amorphous Ba₀.₇₃Ta₀.₁₅Si₀.₁₂O₁.₃₄₅; ML-r2SCAN with HSE06's shift (remark: a learned potential made the glass; this method failed a lab check); estimated Tauc gap: 4.60 eV
GaHfF₇ (space group P2₁); ML-DFT-r2SCAN; static εr: 7.5
R-3m RbLuSe2(11-20) on I-42d CuGaSe2(101); ML-r2SCAN+rVV10 with HSE06 band edges; valence band lineup (film measured from the substrate): -0.41 eV
Ba₉Ga₄(121) surface (space group I4/m); ML-DFT-PBEsol; surface formation energy: 0.43 J m-2
ZrTi2Ge (space group Cmcm); ML-r2SCAN+rVV10; estimated E_gap: 0.00 eV
Sc8Ti3SnO20 (space group Cmcm); ML-r2SCANh (remark: without LO-TO splitting); ω_max(Γ): 797 cm⁻¹
MnGeN2 (space group I-42d), (110) surface, from the bulk band edges; ML-DFT-HSE06; ionization energy: 5.79 eV
monolayer MoTe2 on AuAl2(111); ML-r2SCAN+rVV10 with HSE06 band edges (remark: this method failed a lab check); n-type barrier height: 0.54 eV
La3RuAu (space group P-1); ML-DFT-r2SCAN; formation energy per atom: -0.49 eV atom⁻¹
Cu₃Ge(111) surface (space group Pm-3m); ML-DFT-r2SCAN; WF: 4.78 eV
amorphous As19Ge5Ga56S20; an ML model of a learned potential; density ρ: 4.45 g cm⁻³
Ti (space group P6₃/mmc), manganese dissolved at low concentration; ML-DFT-r2SCAN; heat of solution ΔH_sol from the pure element: 0.12 eV
hexagonal Pm(0001)/β-ZrMo₂O₈(001) junction; ML-r2SCAN+rVV10 (remark: this method failed a lab check); work per unit area to separate the interface into two free surfaces: 3.77 J m-2
Ca(111) on top of KBr(110); ML-r2SCAN+rVV10 (remark: this method failed a lab check); reversible work per unit area to separate the interface into two free surfaces: 0.34 J m-2
amorphous Ga38Zn32Zr30 oxide; ML-r2SCAN+rVV10 (remark: a learned potential made the glass); formation energy: -2.47 eV atom⁻¹
β-In0.25Ga1.75O3/β-Al0.25In0.5Ga1.25O3 on β-AlGaO3(010); an ML model of a dielectric-dependent hybrid + SOC (remark: this method failed a lab check); valence band lineup (first layer measured from the second layer): -0.19 eV